Estimates, from a fitted model

compound | ML-estimated electron work function [eV]
CrPtS3.6O0.4 is 5.32
Mg3Te4 is 5.13
Hg2MgSe3 is 5.17
AlCu0.04Ni0.96 is 4.81
Ru0.95Fe0.05Te1.9 (space group Pa-3) is 4.83
Tl0.2H0.8O is 5.62
Na2SiZr4 is 3.05
yttrium(III) telluride is 4.56